According to ML-r²SCAN, ScTi₆P₅ in P4/mbm, tetragonal has a bare plasma frequency ωpl of 2.48 eV.
At the ML-r2SCAN+rVV10 level, non-crystalline Al₇₅Mo₂₁H₄ (2.543 g/cc) (remark: a learned potential made the glass) shows a ΔEf of 0.11 eV atom⁻¹.
According to ML-r²SCAN, Mg₇Al₂Ga₂AgIr₅ in P4̄m2, tetragonal has a bare plasma frequency ωpl of 4.37 eV.
At the ML-r2SCAN+U level, Dy₂Co₃O₈ in P1̄, triclinic (remark: without LO-TO splitting) shows a top zone-centre optical mode of 690 cm-1.
At the ML-r2SCAN+rVV10 level, RbNa₃Zn₄Br₁₂ in C2/c, monoclinic shows a hole mass of 3.8 mₑ.
At the ML-r2SCAN+rVV10 with HSE06 band edges level, lithium incorporated on the mercury sublattice (Li_Hg) in MgHg₂CdSe₄ in I4̄2m, tetragonal (defect formation energy minimized over growth conditions) (remark: further charges may be stable) shows a formation energy with the Fermi level at midgap of 0.38 eV.
According to ML-HSE06 + SOC, the junction between ZnₓMg₁₋ₓS (x = 0.25) and ZnₓMg₁₋ₓS (x = 0.875) on a (110) GaAs substrate (remark: this method failed a lab check) has a valence band step from Zn₀.₈₇₅Mg₀.₁₂₅S to Zn₀.₂₅Mg₀.₇₅S of -0.69 eV.
At the ML-r2SCAN+rVV10 level, FrNaAuAs in P2₁/m, monoclinic shows an electron band mass of 0.269 mₑ.
According to ML-HSE06 with spin-orbit coupling where it matters, K₂SnAs₂S₆ in P3̄, trigonal has an electron band mass of 0.46 mₑ.
At the ML-r2SCAN+U and HSE06 level, Co₅FeO₁₂ in C2/m, monoclinic shows a static relative permittivity of 13.4.
At the ML model of the study of a defect (r2SCAN+rVV10, against HSE06's band edges) level, Si on V's site in V2O5 in C2/m (remark: further charges may be stable) shows an E_form (mid-gap Fermi level, growth conditions favoring the defect) of 2.45 eV.
At the ML-r²SCAN level, the Ta₇N₉(001) surface in C2/m, monoclinic shows a work function φ of 3.46 eV.
At the ML-r²SCAN level, Cd₃O₂ in P3m1, trigonal shows a formation enthalpy of -0.92 eV atom⁻¹.
According to ML-r2SCAN+rVV10, NbNi₂S₃ in P2₁/m, monoclinic (remark: without LO-TO splitting) has a top zone-centre optical mode of 410 cm-1.
At the ML-r2SCAN+rVV10 with HSE06 band edges level, the Cu (110)/1L ZrSe₃ junction (remark: this method failed a lab check) shows a Schottky barrier to the conduction band of 0.27 eV.
At the ML-r2SCAN+rVV10 level, CsCdBr₃ in P3₁21, trigonal shows an electron band mass of 0.35 mₑ.
At the ML-r2SCAN+rVV10 with HSE06 band edges level, Co(0001) on In2O3(0001) (corundum structure) shows a Schottky barrier to the conduction band of -0.25 eV.
According to ML-r²SCAN, W with I in solid solution (800 K) has an intergranular segregation free energy of -2.33 eV.
According to ML-r²SCAN, a neutral Al vacancy in In2AlS in Cmcm (Al-rich) has a ΔEf of 0.68 eV.
According to ML-r2SCAN+rVV10, R3̄c LaAlO₃ (011̄2) covered by I4/mmm Ca₄P₂O (001) (remark: this method failed a lab check) has a work of separation of 1.37 J m⁻².
According to ML-r2SCAN with hybrid band edges, the interface between B₀.₆Nb₀.₄O₁.₉ and 1L MoTe₂ (remark: a learned potential made the glass; this method failed a lab check) has a CBO (barrier for electrons) of 0.25 eV.
At the ML-r2SCAN with HSE06 band edges level, a native oxygen interstitial (Oᵢ) in PbHfO₃ in R3̄, rhombohedral (defect formation energy minimized over growth conditions) (remark: further charges may be stable) shows a formation energy with the Fermi level at midgap of 0.77 eV.
At the ML-r²SCAN level, Sc₄GeN₃ in P6₃/mmc, hexagonal shows a bulk resistivity at room temperature of 23.8 μΩ·cm.
According to ML-r2SCAN+rVV10, CsBa3Si4 in Ibam has a predicted Eg of 0.00 eV.
At the ML-r2SCAN+rVV10 level, the (001) surface of PaZr4Ti2MoSe16 in C2/m shows an E_surf of 0.17 J m⁻².
According to ML-r2SCAN+rVV10, V₅Se in Cmmm, orthorhombic has a formation enthalpy of -0.24 eV atom⁻¹.
At the ML-r²SCAN level, amorphous Hf89Lu6Sr5 oxide (remark: a learned potential made the glass) shows an εs of 18.4.
At the ML-r2SCAN+rVV10 level, FrMgP in P4/nmm shows an electron band mass of 0.263 mₑ.
According to ML-r2SCAN+rVV10, P3̄m1 ZrSe₂ (0001) covered by P6̄2m TaN (101̄1) (remark: this method failed a lab check) has a work of separation of 1.04 J m⁻².
At the ML-r²SCAN level, MnCuZnSc in Pmmm, orthorhombic shows an incompressibility of 91 GPa.
At the ML-r2SCAN with HSE06's shift level, non-crystalline 62.8Nb₂O₅·34.7SiO₂·2.5B₂O₃ (remark: a learned potential made the glass; this method failed a lab check) shows a predicted optical band gap (Tauc) of 4.29 eV.
According to ML-r2SCAN+rVV10, non-crystalline Ge₁₇Te₅₀Se₃₃ (remark: a learned potential made the glass) has a volumetric mass density of 5.01 g/cc.